1. SrAgCuSe2 [C2/m], Se on Cu's site: ML-HSE06 (remark: further charges may be stable) (+1/0) charge transition level above the VBM 0.4 eV
2. BeGeP2 [I-42d], Li on Be's site: ML-r2SCAN with HSE06 band edges (remark: further charges may be stable) (+1/0) charge transition level above the VBM 0.0 eV